Approximate values from a learned model for possibly hypothetical materials (not calculations):

CoSiTe4 (P2/c) by ML-r2SCAN+rVV10 => predicted band gap 0.00 eV